Machine-learning estimates, not calculations

Fd-3m ZrMo2(110) on P63/mmc Ti2InN(0001); ML-predicted r2SCAN+rVV10; work of interfacial separation 4.22 J m-2
R-3m Bi(0001) on Fm-3m Yb(111); ML-predicted r2SCAN+rVV10; work of interfacial separation 1.16 J m-2
Pm-3m LaPb3(110) on Pnma Sr3SiO(010); ML-predicted r2SCAN+rVV10 (remark: this method failed a lab check: work of separation); work of interfacial separation 1.35 J m-2
Sr3V2O8(0001)/Te2O5(10-1); ML-predicted r2SCAN+rVV10; work of interfacial separation 0.71 J m-2
N-terminated TaN(11−21) (ε-TaN structure) with a Pb(111) overlayer; ML-predicted r2SCAN+rVV10 (remark: this method has passed no lab check, and failed one on pairs that react); work of separation (WoS) 1.27 J m-2
HgF2(110)/BeTe(110); ML-predicted r2SCAN+rVV10; work of interfacial separation 2.91 J m-2
Ag3Sn(100)/Hf2Si(211); ML-predicted r2SCAN+rVV10; work of interfacial separation 2.57 J m-2
Pa(101)/Pt2Si(100); ML-predicted r2SCAN+rVV10; work of interfacial separation 4.46 J m-2
P4/mmm TaRu(110) on Fm-3m Pd(110); ML-predicted r2SCAN+rVV10; work of interfacial separation 4.87 J m-2
Fm-3m TaC(100) on Pm-3m CoAl(100); ML-predicted r2SCAN+rVV10; work of interfacial separation 4.29 J m-2
ErMg(110)/ferroelectric orthorhombic ZrO2(100); ML-predicted r2SCAN+rVV10 (remark: this method failed a lab check: work of separation); work of interfacial separation 2.13 J m-2
Ti3InN(100)/SrNb4O6(001); ML-predicted r2SCAN+rVV10; work of interfacial separation 3.31 J m-2
P-62m TaN(10-10) on Fm-3m RbI(110); ML-predicted r2SCAN+rVV10 (remark: this method failed a lab check: work of separation); work of interfacial separation 0.88 J m-2
Fm-3m PtIn2(111) on Pm-3m ThRh3(111); ML-predicted r2SCAN+rVV10; work of interfacial separation 2.4 J m-2
V2O5(001) (shcherbinaite type) with a Ca(001) overlayer; ML-predicted r2SCAN+rVV10 (remark: this method failed a lab check: a work of adhesion's change between two substrates); work of separation (WoS) 3.42 J m-2
RuO2(101)/MgBe2N2(10-11); ML-predicted r2SCAN+rVV10 (remark: this method failed a lab check: work of separation); work of interfacial separation 1.51 J m-2
LiTl(110)/ZnGeAs2(110); ML-predicted r2SCAN+rVV10 (remark: this method failed a lab check: work of separation); work of interfacial separation 1.04 J m-2
TiAl3(112)/SrO(100); ML-predicted r2SCAN+rVV10 (remark: this method failed a lab check: work of separation); work of interfacial separation 1.14 J m-2
Pd3Te2(010)/BaMoO4(112); ML-predicted r2SCAN+rVV10 (remark: this method failed a lab check: work of separation); work of interfacial separation 0.63 J m-2
MoSi2(110) (molybdenum disilicide type) with a Ba(110) overlayer; ML-predicted r2SCAN+rVV10 (remark: this method has passed no lab check, and failed one on pairs that react); work of separation (WoS) 1.85 J m-2
Hf-terminated SrHfO3(010) (orthorhombic perovskite type) with a Ca(111) overlayer; ML-predicted r2SCAN+rVV10 (remark: this method failed a lab check: a work of adhesion's change between two substrates); work of separation (WoS) 1.3 J m-2
Ni3S2(01-12)/HfIr3(100); ML-predicted r2SCAN+rVV10; work of interfacial separation 3.6 J m-2
Pnnm NiSb2(101) on Fd-3m Si(110); ML-predicted r2SCAN+rVV10 (remark: this method failed a lab check: work of separation); work of interfacial separation 1.8 J m-2
Fm-3m Cu(110) on P6/mmm NbAu2(10-10); ML-predicted r2SCAN+rVV10; work of interfacial separation 3.81 J m-2